Machine-learning estimates, not calculations

When the hexagonal AlN(112̄0)/β-TeO₃(011̄2) interface is calculated with ML-predicted r2SCAN+rVV10, the work of separation is 3.09 J/m².